Neural-network predictions for materials that may not exist (not simulated directly):

When a stack with a mixed oxide of germanium (75%) and niobium (25%) between amorphous SiO2 and amorphous HfO2 is calculated with ML-DFT (r2SCAN) (remark: a learned potential made the glass; this method failed a lab check; the HfO2 is largely crystalline), the change in threshold voltage is -0.105 V.